We used a machine-learned model to estimate what the named method would give for every value below; these are not calculations or measurements. Some random noise has been added.

Note on Co(0001) deposited over 6.6e14 atoms/cm² of O on zircon-type ScPO4(100) (remark: not checked against measurements): film-substrate work of separation (including relaxation, with the impurity remaining on the surface where it is more stable) with surrogate r2SCAN is 0.13 J/m2.
For a film of Al(111) on rutile-type SnO2(110) with N impurities at 4.7e14 cm⁻² at the interface (remark: this method failed a lab check: a work of adhesion's change between two substrates), the relaxed work of separation expected from surrogate r2SCAN+rVV10 is about 2.2 J/m².
For Cr(110) on HfO2(111) (baddeleyite structure) with 4.1 atoms/nm² of Mg trapped beneath the film (remark: not checked against measurements), the surrogate r2SCAN film-substrate work of separation (including relaxation, with the impurity remaining on the surface where it is more stable) is 0.6 J/m2.
For the relaxed interfacial work of separation of the V(110)/rock salt-type HfC(110) stack with F impurities at 7.7e14 cm⁻² between the layers (remark: this method has passed no lab check, and failed one on pairs that react), surrogate r2SCAN+rVV10 yields 2.07 J/m2.
Note on Ru(0001) in contact with GeO2(0001) (quartz structure) across an interface containing B at an areal density of 6.0 nm^-2 (remark: not checked against measurements): work of separation (relaxed, with the impurity staying on whichever surface gives the lower energy) with surrogate r2SCAN is about 0.9 J/m².
Next is In(101) bonded to MoB2(10-14) (rhombohedral MoB2 structure) with Ti impurities at 1.2e15 cm⁻² in between (remark: not checked against measurements), where surrogate r2SCAN puts the relaxed film-substrate work of separation at about 2.6 J/m².
The surrogate r2SCAN number for the film-substrate work of separation (including relaxation, with the impurity remaining on the surface where it is more stable) of Si2N2O(110) (sinoite structure) covered first with 1.2e15 Ti atoms per square centimetre and then with Pd(111) (remark: not checked against measurements) is 2.6 J/m2.
Within surrogate r2SCAN+rVV10, the work of separation for RuAl(110) in contact with CrB-type NbB(111) across an interface containing a sheet density of 1.3e15 Cl atoms per cm² (remark: this method has passed no lab check, and failed one on pairs that react) comes to about 1.6 J/m².
Going by surrogate r2SCAN+rVV10, the relaxed interfacial work of separation for the Ba(110)/Ta2C(01-11) (anti-CdI2 structure) stack with B at a dose of 1.1e15 cm^-2 between the layers (remark: this method has passed no lab check, and failed one on pairs that react) should be 2.5 J/m2.
Next is rock salt-type MgO(001) coated with Ba(110), with N at 4.7 atoms per nm² at the boundary (remark: not checked against measurements), where surrogate r2SCAN puts the work of separation (relaxed separated slabs minus the joined interface, per unit area, with the impurity on its preferred side) at 0.14 J/m2.
Modelling the Ag(001)/tugarinovite-type MoO2(100) junction incorporating an amount of Si equivalent to 0.70 ML (remark: not checked against measurements) with surrogate r2SCAN, one finds that the work of separation (relaxed separated slabs minus the joined interface, per unit area, with the impurity on its preferred side) is 1.1 J/m2.
Our surrogate r2SCAN+rVV10 estimate of the relaxed separation work (lower of the values for leaving the impurity on the film or on the substrate) for an overlayer of Ta(110) on LiYF4(101) (scheelite structure) with a sheet density of 4.4e14 S atoms per cm² at the buried interface (remark: this method failed a lab check: a work of adhesion's change between two substrates) is about 0.6 J/m2.
Entry for the Pd(001)/fluorite-type CdF2(111) interface with 1/2 ML of S (remark: not checked against measurements): surrogate r2SCAN relaxed work of separation = about 0.1 J/m2.
Density functional theory with surrogate r2SCAN puts the relaxed separation work (lower of the values for leaving the impurity on the film or on the substrate) for the Ni(111)/Hf-ended orthorhombic perovskite-type SrHfO3(101) interface with Cl at 0.43 monolayer coverage (remark: not checked against measurements) at about 0.1 J/m2.
Based on surrogate r2SCAN, the relaxed work of separation for the Al(111)/VB(101) (CrB structure) boundary decorated with Cl at 0.65 monolayer coverage (remark: not checked against measurements) is estimated at 0.2 J/m2.
